Estimates from a network trained on simulations for materials that may not exist (not first-principles results).

Formula, Space group, Theory, "Absorption cross section per particle volume (C_abs/V) for a small sphere immersed in water, 700 to 1350 nm [μm²/μm³]"
Zr3TaMn8, Cm, ML-r2SCAN, 3.99